Estimated by a model fitted to DFT

surrogate r2SCAN+rVV10 run on perovskite Ti3AlN(110) with a trigonal silver subfluoride (10-10) overlayer finished: work of separation per unit area = 3.96 J/m²
surrogate r2SCAN+rVV10 run on β-Mo2N(001) with a hexagonal YCu5(0001) overlayer finished: work of separation per unit area = 3.21 J/m²
surrogate r2SCAN+rVV10 run on P63/mmc Zr3Al3C5(0001) on P6/mmm AlB2(0001) finished: work of separation per unit area = 2.75 J/m²
surrogate r2SCAN+rVV10 run on monoclinic zirconium triselenide (001) with a cubic TiIr3(110) overlayer (remark: this method failed a lab check: work of separation) finished: work of separation per unit area = 2.38 J/m²
surrogate r2SCAN+rVV10 run on P63/mmc MoTe2(0001) on Pnma CaH2(001) finished: work of separation per unit area = 0.38 J/m²
surrogate r2SCAN+rVV10 run on I4/mcm Nb5Si3(100) on Fm-3m Cu(100) finished: work of separation per unit area = 3.65 J/m²
surrogate r2SCAN+rVV10 run on Fm-3m HfC(100) on Pbcn Rh2O3(100) (remark: this method failed a lab check: work of separation) finished: work of separation per unit area = 2.53 J/m²
surrogate r2SCAN+rVV10 run on trigonal Co2AlSi2(11-20) with a cubic titanium nitride (100) overlayer finished: work of separation per unit area = 1.77 J/m²
surrogate r2SCAN+rVV10 run on tetragonal lead chlorofluoride (001) with a loellingite iron diarsenide (101) overlayer finished: work of separation per unit area = 0.54 J/m²
surrogate r2SCAN+rVV10 run on L12 VIr3(110) with an α-W(110) overlayer finished: work of separation per unit area = 5.83 J/m²
surrogate r2SCAN+rVV10 run on cubic cadmium sulfide (110) with a hcp osmium(0001) overlayer (remark: this method failed a lab check: work of separation) finished: work of separation per unit area = 1.93 J/m²
surrogate r2SCAN+rVV10 run on Fm-3m ZrB12(100) on P21/c Pd7Se2(10-1) finished: work of separation per unit area = 3.47 J/m²
surrogate r2SCAN+rVV10 run on orthorhombic silicon disulfide (110) with a face-centered cubic silver(110) overlayer (remark: this method failed a lab check: work of separation) finished: work of separation per unit area = 0.4 J/m²
surrogate r2SCAN+rVV10 run on hexagonal zinc sulfide (10-10) with a tantalum nitride (10-10) (P-6m2) overlayer (remark: this method failed a lab check: work of separation) finished: work of separation per unit area = 0.44 J/m²
surrogate r2SCAN+rVV10 run on monoclinic zinc diarsenide (100) with an orthorhombic chrome carbide (001) overlayer (remark: this method failed a lab check: work of separation) finished: work of separation per unit area = 2.13 J/m²
surrogate r2SCAN+rVV10 run on orthorhombic barium germanate (001) with a cubic cadmium sulfide (100) overlayer finished: work of separation per unit area = 0.75 J/m²
surrogate r2SCAN+rVV10 run on Im-3m Na(110) on Pnma PdSi(101) finished: work of separation per unit area = 1.51 J/m²
surrogate r2SCAN+rVV10 run on fcc gold(111) with a cubic titanium nitride (100) overlayer finished: work of separation per unit area = 1.56 J/m²
surrogate r2SCAN+rVV10 run on hexagonal titanium diboride (10-11) with a tetragonal VNi3(101) overlayer finished: work of separation per unit area = 4.66 J/m²
surrogate r2SCAN+rVV10 run on Im-3m Cs(110) on P63mc BeO(11-20) (remark: this method failed a lab check: work of separation) finished: work of separation per unit area = 0.43 J/m²
surrogate r2SCAN+rVV10 run on Cmcm Nb2B3(010) on P4/nmm PbClF(001) (remark: this method failed a lab check: work of separation) finished: work of separation per unit area = 1.19 J/m²
surrogate r2SCAN+rVV10 run on vanadium(110) deposited on rhenium trioxide (110) (rhenium trioxide structure) (remark: this method has passed no lab check, and failed one on pairs that react) finished: interface separation energy = 3.84 J/m²
surrogate r2SCAN+rVV10 run on B2 HoMg(100) with an orthorhombic CaAg(010) overlayer finished: work of separation per unit area = 1.35 J/m²
surrogate r2SCAN+rVV10 run on D88 pentatitanium trisilicide (10-10) with a hexagonal strontium(0001) overlayer finished: work of separation per unit area = 1.9 J/m²
surrogate r2SCAN+rVV10 run on tetragonal zirconium silicon selenide (001) with a tetragonal Y2BiO2(101) overlayer finished: work of separation per unit area = 0.79 J/m²
surrogate r2SCAN+rVV10 run on C2/m NbAs2(001) on C2/c Y2GeO5(20-1) (remark: this method failed a lab check: work of separation) finished: work of separation per unit area = 1.36 J/m²
surrogate r2SCAN+rVV10 run on hexagonal gallium nitride (10-10) with a cubic rubidium hexachlorotellurate (100) overlayer finished: work of separation per unit area = 0.45 J/m²
surrogate r2SCAN+rVV10 run on rhombohedral Bi2Te2Se(0001) with a cubic sodium chloride (100) overlayer finished: work of separation per unit area = 0.23 J/m²
surrogate r2SCAN+rVV10 run on P4/mmm TiAlN2(001) [rock salt (100)] on I4/mmm Ba4As2O(001) (remark: this method failed a lab check: work of separation) finished: work of separation per unit area = 0.83 J/m²
surrogate r2SCAN+rVV10 run on R-3m Ti8C5(01-12) on P42/mnm RuO2(110) finished: work of separation per unit area = 6.51 J/m²
surrogate r2SCAN+rVV10 run on tantalum nitride (10-10) (P-6m2) with a cubic cobalt aluminide (110) overlayer finished: work of separation per unit area = 2.41 J/m²
surrogate r2SCAN+rVV10 run on tetragonal pentamolybdenum trisilicide (110) with a cubic Laves phase ScNi2(110) overlayer finished: work of separation per unit area = 4.52 J/m²